Approximate values from a learned model for materials that may not exist (not simulated directly).

compound; symmetry; method; energy separation to the next valence band of the same spin [eV]
Y3Mn2Sb3O14; R-3m; ML-r²SCAN+U; 0.02